Surrogate-model predictions

Within estimated r2SCAN+rVV10, the hexagonal Cd (0001)/cubic NiSi<sub>2</sub> (111) interface is found to have a W<sub>sep</sub> of 1.26 J/m².

the tetragonal Mo<sub>2</sub>B (101)/orthorhombic K<sub>2</sub>SO<sub>4</sub> (001) interface was studied in estimated r2SCAN+rVV10 (remark: this method failed a lab check: work of separation), where its W<sub>sep</sub> equals 0.73 J/m².

R-3m KLaTe2(0001) on Pnma BaCu2S2(001) was studied in estimated r2SCAN+rVV10, where its W<sub>sep</sub> equals 0.74 J/m².

the tetragonal Gd<sub>2</sub>BiO<sub>2</sub> (101)/cubic V (110) interface was studied in estimated r2SCAN+rVV10, where its W<sub>sep</sub> equals 2.66 J/m².

Within estimated r2SCAN+rVV10, the hexagonal K<sub>3</sub>P (10-10)/cubic Li<sub>2</sub>S (110) interface is found to have a W<sub>sep</sub> of 0.39 J/m².

the tetragonal Co<sub>2</sub>B (101)/orthorhombic SrIn<sub>2</sub>O<sub>4</sub> (001) interface was studied in estimated r2SCAN+rVV10 (remark: this method failed a lab check: work of separation), where its W<sub>sep</sub> equals 1.58 J/m².

Pnma BaCu2S2(101) on R-3m RbHoS2(0001) was studied in estimated r2SCAN+rVV10, where its W<sub>sep</sub> equals 0.61 J/m².

the orthorhombic V<sub>2</sub>B<sub>3</sub> (010)/cubic NiSi<sub>2</sub> (110) interface was studied in estimated r2SCAN+rVV10, where its W<sub>sep</sub> equals 3.87 J/m².

the cubic YbIn (110)/hexagonal Dy (10-11) interface was studied in estimated r2SCAN+rVV10, where its W<sub>sep</sub> equals 1.87 J/m².

Within estimated r2SCAN+rVV10, the monoclinic Ba<sub>3</sub>P<sub>14</sub> (010)/trigonal La<sub>2</sub>O<sub>2</sub>Se (01-11) interface is found to have a W<sub>sep</sub> of 0.47 J/m².

Within estimated r2SCAN+rVV10, the hexagonal YbSi<sub>2</sub> (11-21)/cubic BaMoO<sub>3</sub> (100) interface is found to have a W<sub>sep</sub> of 2.04 J/m².

Within estimated r2SCAN+rVV10, the tetragonal Pd<sub>4</sub>Se (100)/monoclinic Ca<sub>3</sub>WO<sub>6</sub> (10-1) interface (remark: this method failed a lab check: work of separation) is found to have a W<sub>sep</sub> of 1.3 J/m².